Surrogate-model predictions

| crystal | method | remark | interface separation energy [J/m²] |
|---|---|---|---|
| orthorhombic PdSe₂(001) on an orthorhombic SrN₆(001) substrate | ML-predicted r2SCAN+rVV10 | - | 0.23 |
| P-31m Ta2N(0001) on P-6m2 WC(10-10) | ML-predicted r2SCAN+rVV10 | - | 6.36 |
| orthorhombic Ni₂Ge(101) on a hexagonal YB₂(11-20) substrate | ML-predicted r2SCAN+rVV10 | - | 3.11 |
| trigonal Zr₅Te₆(10-10) on an orthorhombic CaH₂(001) substrate | ML-predicted r2SCAN+rVV10 | this method failed a lab check: work of separation | 0.55 |
| bcc Cs(100) on a half-Heusler LiAlSi(100) substrate | ML-predicted r2SCAN+rVV10 | this method failed a lab check: work of separation | 1.09 |
| hexagonal MoN(11-20) on a monoclinic Pt₃Si(110) substrate | ML-predicted r2SCAN+rVV10 | - | 3.66 |
| NaCl-type HoAs(100) on a cubic InSb(100) substrate | ML-predicted r2SCAN+rVV10 | this method failed a lab check: work of separation | 0.73 |
| cubic MgPd(110) on a cubic Ge(110) substrate | ML-predicted r2SCAN+rVV10 | this method failed a lab check: work of separation | 2.17 |